Estimates, from a fitted model

compound | ML-estimated phononic thermal conductivity [W/m·K]
CaMg₂S₂ = 5.3
SiSe₃Bi = 1.28
Cs₂ReCl₄O₂ = 0.54
HfTeN = 8.1
Cu0.9Ag0.1InTe2 = 3.02
CdAl4Se7 = 3.16
La₀.₀₅₄₆Ce₀.₈₅₅₄Ru₄Sb₁₁.₉₇ = 1.80
Ce₃Bi₅Pd = 1.25
Tm₂Zn₃As₄ = 2.68
CaMg₂P₂ = 5.9
BaCaZn₂Ge₂ = 2.26
Zn(BeAs)₂ = 6.8
NbTl₂Se₆ = 0.70
HoGa₃Cu = 3.68
Ce₀.₉₁Fe₃.₉₄Sb₁₁.₉₇Ru₀.₀₆ = 1.53
Ga₂Ag₂GeS₆ = 1.36